Estimated by a model fitted to DFT

## Ni₂Ge(001) (Pnma)/CaGeN₂(110) (I4̄2d) interface
estimated r²SCAN+rVV10 results
remark: this method failed a lab check: work of separation
work of separation: 2.4 J/m²

## NbAu₂(112̄0) (P6/mmm)/Yb(100) (Fm3̄m) interface
estimated r²SCAN+rVV10 results
work of separation: 2.94 J/m²

## YRh₂(111) (Fd3̄m)/MnPS₃(001) (C2/m) interface
estimated r²SCAN+rVV10 results
remark: this method failed a lab check: work of separation
work of separation: 1.93 J/m²

## Ta(110)/V-ended V₂AlC(0001) (211 MAX structure)
estimated r²SCAN+rVV10 results
remark: this method has passed no lab check, and failed one on pairs that react
work of separation: 5.21 J/m²

## F-43m GaP(100) on Fm-3m LiBr(100)
estimated r²SCAN+rVV10 results
work of separation: 0.53 J/m²

## HfB₁₂(100) (Fm3̄m)/4H SiC(112̄0) interface
estimated r²SCAN+rVV10 results
remark: this method failed a lab check: work of separation
work of separation: 3.88 J/m²

## PdCu₃(110) (Pm3̄m)/TiAl(101) (P4/mmm) interface
estimated r²SCAN+rVV10 results
work of separation: 3.87 J/m²

## P63/mmc PtSb(10-11) on Fd-3m Pd13Te3(100)
estimated r²SCAN+rVV10 results
work of separation: 2.59 J/m²

## CsAgO(110) (I4/m)/MoTe₂(0001) (P6₃/mmc) interface
estimated r²SCAN+rVV10 results
work of separation: 0.33 J/m²

## BaNb₄O₆(001) (P4/mmm)/Pt(111) (Fm3̄m) interface
estimated r²SCAN+rVV10 results
work of separation: 2.45 J/m²

## AgScO₂(0001) (R3̄m)/NaF(100) (Fm3̄m) interface
estimated r²SCAN+rVV10 results
work of separation: 0.49 J/m²

## Nb(110)/WSi₂(101) (molybdenum disilicide structure)
estimated r²SCAN+rVV10 results
remark: this method has passed no lab check, and failed one on pairs that react
work of separation: 4.19 J/m²

## Cmcm Y3Ge4(001) on Fm-3m Ag(110)
estimated r²SCAN+rVV10 results
work of separation: 1.61 J/m²

## SrHg(100) (Pm3̄m)/Si₃N₄(101̄0) (P6₃/m) interface
estimated r²SCAN+rVV10 results
remark: this method failed a lab check: work of separation
work of separation: 2.54 J/m²

## TiAl₃(112) (I4/mmm)/YPt₂(110) (Fd3̄m) interface
estimated r²SCAN+rVV10 results
work of separation: 3.42 J/m²

## Pm-3m PaIr3(111) on Pm-3m HoHg(111)
estimated r²SCAN+rVV10 results
work of separation: 3.34 J/m²